Estimates from a network trained on simulations for real and hypothetical materials (not first-principles results).

Compound & Method & Remark & Metal gate effective work function [eV] \\
\hline
HfRu on amorphous HfSiO4 & ML-r2SCAN meta-GGA & a learned potential made the glass; this method failed a lab check & 4.10 \\
crystalline Si3Hf on amorphous HfO2 & ML-r2SCAN meta-GGA & a learned potential made the glass; this method failed a lab check & 3.81 \\
crystalline Nb₃Al/a-HfO₂ stack, interfacial oxygen 7 nm⁻² & ML-r2SCAN meta-GGA & a learned potential made the glass; this method failed a lab check & 3.99 \\
crystalline Zr3Tc on amorphous HfO2 & ML-r2SCAN meta-GGA & a learned potential made the glass; this method failed a lab check & 3.55 \\
largely disordered CaSr/a-ZrO₂ stack, interfacial oxygen 4.5 nm⁻² & ML-r2SCAN meta-GGA & a learned potential made the glass; this method failed a lab check & 3.43 \\
Ir₃Sr/a-HfO₂ stack, interfacial oxygen 2 nm⁻² & ML-r2SCAN meta-GGA & a learned potential made the glass; this method failed a lab check & 3.93 \\
Ti3Ru on amorphous HfSiO4 & ML-r2SCAN meta-GGA & a learned potential made the glass; this method failed a lab check & 3.96 \\
Cd/a-SiO₂ stack & ML-r2SCAN meta-GGA & a learned potential made the glass; this method failed a lab check & 3.84 \\
Tc₃Ir/a-HfSiO₄ stack & ML-r2SCAN meta-GGA & a learned potential made the glass; this method failed a lab check & 4.49 \\
Ru₃Mo/a-SiO₂ stack & ML-r2SCAN meta-GGA & a learned potential made the glass; this method failed a lab check & 4.30 \\
AuRe/a-HfO₂ stack & ML-r2SCAN meta-GGA & a learned potential made the glass; this method failed a lab check & 4.54 \\
crystalline W₃AlN₄/a-HfO₂ stack, interfacial oxygen 4.5 nm⁻² & ML-r2SCAN meta-GGA & a learned potential made the glass; this method failed a lab check & 4.45 \\